Neural-network predictions for real and hypothetical materials (not calculations):

Task: estimate the ML-r2SCAN, quasi-harmonic to first order result for Ba2Ni2Al in C2/c.
Answer: mean linear thermal expansion at 300 K by r2SCAN 16.1 10⁻⁶/K

Task: estimate the ML-r2SCAN, quasi-harmonic to first order result for NiV2SbN3 in Ama2, #40.
Answer: mean linear thermal expansion at 300 K by r2SCAN 7.7 10⁻⁶/K

Task: estimate the ML-r2SCAN, quasi-harmonic to first order result for Ni10Co2GaZn2Ge3 in Pmc2_1, #26.
Answer: mean linear thermal expansion at 300 K by r2SCAN 13.1 10⁻⁶/K

Q: What does ML-r²SCAN give for AuRe3 in Pm-3n, #223?
A: The mean linear thermal expansion at 300 K is 6.5 ppm/K.

Q: What does ML-r²SCAN give for AgPd6Mo2 in P-6m2, #187?
A: The mean linear thermal expansion at 300 K is 11.7 ppm/K.

Task: estimate the ML-r2SCAN, quasi-harmonic to first order result for Ni16Cd6Si7 in Fm-3m, #225.
Answer: mean linear thermal expansion at 300 K by r2SCAN 12.4 10⁻⁶/K

Q: What does ML-r²SCAN give for CSi2 in Cmcm, #63?
A: The mean linear thermal expansion at 300 K is 3.1 ppm/K.

Q: What does ML-r2SCAN, quasi-harmonic to first order give for Mg17CoO18 in P-3m1?
A: The mean linear thermal expansion at 300 K by r2SCAN is 10.2 10⁻⁶/K.

Q: What does ML-r2SCAN+rVV10 give for InCu3BaS4 in Ama2, #40?
A: The mean linear thermal expansion at 300 K is 13.7 ppm/K.

Task: estimate the ML-r2SCAN+rVV10, quasi-harmonic to first order result for Sn3MgTe4 in P4/mmm, #123.
Answer: mean linear thermal expansion at 300 K by r2SCAN 21.6 10⁻⁶/K

Task: estimate the ML-r2SCAN, quasi-harmonic to first order result for MnSc2As in Cmcm, #63.
Answer: mean linear thermal expansion at 300 K by r2SCAN 13.0 10⁻⁶/K

Task: estimate the ML-r2SCAN, quasi-harmonic to first order result for Sr2Y4In7Sb9Pd12 in Imm2, #44.
Answer: mean linear thermal expansion at 300 K by r2SCAN 12.6 10⁻⁶/K

Task: estimate the ML-r2SCAN, quasi-harmonic to first order result for Ir3Ti12Si in Pm-3m, #221.
Answer: mean linear thermal expansion at 300 K by r2SCAN 7.8 10⁻⁶/K

Task: estimate the ML-r2SCAN, quasi-harmonic to first order result for TiMn3B8 in P6/mmm, #191.
Answer: mean linear thermal expansion at 300 K by r2SCAN 6.6 10⁻⁶/K

Q: What does ML-r²SCAN give for Ta2CaCdO7 in Immm, #71?
A: The mean linear thermal expansion at 300 K is 7.9 ppm/K.

Q: What does ML-r2SCAN, quasi-harmonic to first order give for OsRhSi2 in P2_1, #4?
A: The mean linear thermal expansion at 300 K by r2SCAN is 6.2 10⁻⁶/K.

Q: What does ML-r2SCAN, quasi-harmonic to first order give for WHoC2 in Pnma, #62?
A: The mean linear thermal expansion at 300 K by r2SCAN is 5.9 10⁻⁶/K.

Task: estimate the ML-r2SCAN+rVV10, quasi-harmonic to first order result for Mg2In36Si2BiP39 in I222, #23.
Answer: mean linear thermal expansion at 300 K by r2SCAN 4.4 10⁻⁶/K

Q: What does ML-r²SCAN give for Ir2Y in Pmma, #51?
A: The mean linear thermal expansion at 300 K is 7.8 ppm/K.

Q: What does ML-r2SCAN+rVV10, quasi-harmonic to first order give for HgZn3S4 in Cm, #8?
A: The mean linear thermal expansion at 300 K by r2SCAN is 6.5 10⁻⁶/K.

Q: What does ML-r2SCAN, quasi-harmonic to first order give for CrWSi in P2_1/c, #14?
A: The mean linear thermal expansion at 300 K by r2SCAN is 6.9 10⁻⁶/K.

Q: What does ML-r2SCAN+rVV10 give for HgMg2TeS2 in P6_3mc, #186?
A: The mean linear thermal expansion at 300 K is 4.7 ppm/K.

Q: What does ML-r²SCAN give for Gd2CaO4 in Pnma, #62?
A: The mean linear thermal expansion at 300 K is 12.5 ppm/K.

Q: What does ML-r²SCAN give for HfS in P-6m2, #187?
A: The mean linear thermal expansion at 300 K is 7.1 ppm/K.

Task: estimate the ML-r²SCAN result for Zn3MgSe4 in P-43m, #215.
Answer: mean linear thermal expansion at 300 K 7.5 ppm/K

Task: estimate the ML-r2SCAN, quasi-harmonic to first order result for Ti12V3N17 in P-6m2.
Answer: mean linear thermal expansion at 300 K by r2SCAN 7.6 10⁻⁶/K

Task: estimate the ML-r2SCAN, quasi-harmonic to first order result for Al4CaSrO8 in C2/m, #12.
Answer: mean linear thermal expansion at 300 K by r2SCAN 7.0 10⁻⁶/K

Task: estimate the ML-r2SCAN+rVV10 result for HfLiRbS3 in I4mm, #107.
Answer: mean linear thermal expansion at 300 K 18.9 ppm/K

Q: What does ML-r2SCAN, quasi-harmonic to first order give for FeTlNaRbF6 in F-43m, #216?
A: The mean linear thermal expansion at 300 K by r2SCAN is 34.5 10⁻⁶/K.

Q: What does ML-r²SCAN give for Zr2TiInAs3Ru3 in P4/mmm?
A: The mean linear thermal expansion at 300 K is 9.8 ppm/K.

Task: estimate the ML-r2SCAN, quasi-harmonic to first order result for AlTi5Sb2 in Amm2, #38.
Answer: mean linear thermal expansion at 300 K by r2SCAN 9.4 10⁻⁶/K

Q: What does ML-r2SCAN, quasi-harmonic to first order give for TmGdB2O6 in R32, #155?
A: The mean linear thermal expansion at 300 K by r2SCAN is 3.4 10⁻⁶/K.